Approximate values from a learned model for possibly hypothetical materials (not first-principles results)

## Sc4HfN5 (I4/m)
ML-r²SCAN results
Young's modulus of elasticity: 428 GPa

## Co6HfSi4 (P-6m2, hexagonal)
ML-r²SCAN results
Young's modulus of elasticity: 303 GPa

## RbNbAlO4 (Pmm2)
ML-r²SCAN results
Young's modulus of elasticity: 88 GPa

## CuAs2 (P21/c)
ML-r²SCAN results
Young's modulus of elasticity: 103 GPa

## Nb3SbTe6 (P6322, hexagonal)
ML-r2SCAN+rVV10 results
Young's modulus of elasticity: 91 GPa

## PaCuNaS3 (Cmcm, orthorhombic)
ML-r2SCAN+D4 results
Young's modulus of elasticity: 50 GPa

## Ga47PbSi16 (P4/mmm)
ML-GGA-PBEsol results
Young's modulus of elasticity: 46 GPa

## barium metaniobate (P-31m, trigonal)
ML-r²SCAN results
Young's modulus of elasticity: 96 GPa

## LaSr6KGe4 (Pbca, orthorhombic)
ML-r²SCAN results
Young's modulus of elasticity: 42 GPa

## Bi8Zn2Al (Immm)
ML-r²SCAN results
Young's modulus of elasticity: 27 GPa

## ScLiNa2B6C6 (Cm, monoclinic)
ML-r²SCAN results
Young's modulus of elasticity: 238 GPa

## AlMgCaPN4 (I-4, tetragonal)
ML-r²SCAN results
Young's modulus of elasticity: 220 GPa

## Sc2SiSe (R-3m)
ML-r²SCAN results
Young's modulus of elasticity: 123 GPa

## Zn6Mg6Sc (Immm, orthorhombic)
ML-r²SCAN results
Young's modulus of elasticity: 109 GPa

## MgNi6TlN2 (Fm-3m)
ML-r²SCAN results
Young's modulus of elasticity: 173 GPa

## Ga7Nb4Mn15Si10 (P21, monoclinic)
ML-r²SCAN results
Young's modulus of elasticity: 209 GPa

## Ca4Co3Ag4Ge8Pt (Pm)
ML-r²SCAN results
Young's modulus of elasticity: 93 GPa

## VCo2O5 (Cc, monoclinic)
ML-r2SCAN+U results
Young's modulus of elasticity: 201 GPa

## GaRhZr10Sb4 (I422, tetragonal)
ML-r²SCAN results
Young's modulus of elasticity: 149 GPa

## Ba3La3Ag5Se6S5 (P21)
ML-r2SCAN+rVV10 results
Young's modulus of elasticity: 68 GPa

## TaZrMn2O8 (Cmmm, orthorhombic)
ML-r2SCAN+U results
Young's modulus of elasticity: 254 GPa

## Ir6Ga12YBa3 (R3, rhombohedral)
ML-r²SCAN results
Young's modulus of elasticity: 94 GPa

## MoY4Te3 (Cmmm, orthorhombic)
ML-r²SCAN results
Young's modulus of elasticity: 88 GPa

## RhCo6Fe2In2Be9 (P3m1, trigonal)
ML-r²SCAN results
Young's modulus of elasticity: 226 GPa

## LiNb4V9SiSn (P4/nmm, tetragonal)
ML-r²SCAN results
Young's modulus of elasticity: 145 GPa

## MnCu3O3 (P21/c, monoclinic)
ML-r2SCAN+U results
Young's modulus of elasticity: 81 GPa

## HfAgGe2O7 (C2, monoclinic)
ML-r²SCAN results
Young's modulus of elasticity: 131 GPa

## Ba4SbTe2Br (P-1)
ML-r2SCAN+rVV10 results
Young's modulus of elasticity: 40 GPa

## TiCr6Ni3Pd2O18 (R-3)
ML-r2SCAN+U results
Young's modulus of elasticity: 238 GPa

## BaGe2ZrZn (P4/mmm, tetragonal)
ML-r²SCAN results
Young's modulus of elasticity: 101 GPa

## Ir6In3Sn2P2 (I4/m)
ML-r²SCAN results
Young's modulus of elasticity: 167 GPa

## Bi3Ta2Sc3 (P63/mcm, hexagonal)
ML-r²SCAN results
Young's modulus of elasticity: 95 GPa